Approximate values from a learned model for known or invented materials (not calculations)

When Ni3WO6 in R3 is calculated with ML-r2SCAN+U, the electron mass parallel to the c-axis is 5.1 m₀.
When HfNi5Pd2 in I4/mmm is calculated with ML-DFT-r2SCAN, the elastic anisotropy index Aᵁ is 0.71.